Calculated results with some random noise added

Task: estimate the approximate HSE06 result for the Sn_Hf-Y_Hf pair in monoclinic HfO2.
Answer: binding energy (positive if they attract) (Sn_Hf(0) + Y_Hf(0) → Sn_Hf–Y_Hf(0)) 0.26 eV